ML-r²SCAN gives barium nickel vanadate (BaNi₂V₂O₈) [I4₁/acd] (at 300 K) a median free path (heat carriers) of 28.9 nm.
ML-r²SCAN gives Au₅Bi₄Cs₅Hg [C2/m] (at 300 K) a median free path (heat carriers) of 8.7 nm.
ML-r2SCAN+U gives BaCu(SO4)2 [C2/m] (at 300 K) a median free path (heat carriers) of 2.79 nm.
ML-r2SCAN+rVV10 predicts that CdKNdTe₃ [Cmcm] (at 300 K) has a median free path (heat carriers) of 12.2 nm.
ML-r²SCAN predicts that Hf2ZrPd4Sb4 [I-42m] (at 300 K) has a median free path (heat carriers) of 95 nm.
ML-r²SCAN gives LaO₈RhTa₂ [P1̄] (at 300 K) a median free path (heat carriers) of 22.4 nm.
ML-r²SCAN gives Al₂MgSe₄ [I4̄] (at 300 K) a median free path (heat carriers) of 85 nm.
ML-r²SCAN gives Ba₃F₈Mn [I4/mmm] (at 300 K) a median free path (heat carriers) of 16.9 nm.
ML-r2SCAN+U predicts that AlF₆FrMn [Imma] (at 300 K) has a median free path (heat carriers) of 1.96 nm.
ML-r²SCAN gives Be₃LaN₃ [P6₃/mmc] (at 300 K) a median free path (heat carriers) of 11.4 nm.
ML-r2SCAN+U gives Dy2NiReO6 [P21/c] (at 300 K) a median free path (heat carriers) of 43 nm.
ML-r²SCAN predicts that Ga₂MgS₁₁Sr₄Y₂ [P1] (at 300 K) has a median free path (heat carriers) of 26.7 nm.
ML-r²SCAN gives Fe₂MnO₆Ti [Pna2₁] (at 300 K) a median free path (heat carriers) of 40 nm.
ML-r2SCAN+rVV10 predicts that Ag₂Ga₂S₃Se [C2] (at 300 K) has a median free path (heat carriers) of 5.6 nm.
ML-r2SCAN+rVV10 gives GaGePSi [Pmn2₁] (at 300 K) a median free path (heat carriers) of 473 nm.
ML-r2SCAN+U gives VZrO5 [Cm] (at 300 K) a median free path (heat carriers) of 6.8 nm.
ML-r2SCAN+rVV10 gives Li₅Na₅S₁₀U₂ [C2/m] (at 300 K) a median free path (heat carriers) of 25.3 nm.
ML-r²SCAN gives Lu₂Na₆S₈Ti [P1] (at 300 K) a median free path (heat carriers) of 19.6 nm.
ML-r²SCAN predicts that Ti6S11(SH)2 [P-3] (at 300 K) has a median free path (heat carriers) of 31.7 nm.
ML-r²SCAN gives As₂BaMg₂O₁₃Ta₂ [P1̄] (at 300 K) a median free path (heat carriers) of 19.9 nm.
ML-r²SCAN predicts that AgF₆Mn [P1̄] (at 300 K) has a median free path (heat carriers) of 10.3 nm.
ML-r²SCAN gives Br₇In₃Pb₂ [C2/c] (at 300 K) a median free path (heat carriers) of 5.5 nm.
ML-r²SCAN predicts that LaNd₃O₁₂Sc₄ [Pm] (at 300 K) has a median free path (heat carriers) of 73 nm.
ML-r²SCAN predicts that LiAg2PSe4 [I-4] (at 300 K) has a median free path (heat carriers) of 2.88 nm.
ML-r²SCAN predicts that GeMgS₄Se₂ [P3m1] (at 300 K) has a median free path (heat carriers) of 25.5 nm.
ML-r²SCAN predicts that B₂CaO₆Sr₂ [R3̄m] (at 300 K) has a median free path (heat carriers) of 4.2 nm.
ML-r2SCAN+rVV10 predicts that Ba₂GaLiS₄ [P2₁/m] (at 300 K) has a median free path (heat carriers) of 8.9 nm.
ML-r²SCAN gives Cd₃O₁₆Sr₁₂Zn [Pc] (at 300 K) a median free path (heat carriers) of 29.2 nm.
ML-r²SCAN gives ZnHgW2S8 [Pmm2] (at 300 K) a median free path (heat carriers) of 30.4 nm.
ML-r2SCAN+rVV10 predicts that Hf2AlAg2BO8 [P-1] (at 300 K) has a median free path (heat carriers) of 10.2 nm.
ML-r2SCAN+rVV10 gives NH4CdPO4·H2O [Pnma] (at 300 K) a median free path (heat carriers) of 13.3 nm.
ML-r²SCAN predicts that Br₃Nd₃O₆U [P6₃/m] (at 300 K) has a median free path (heat carriers) of 9.1 nm.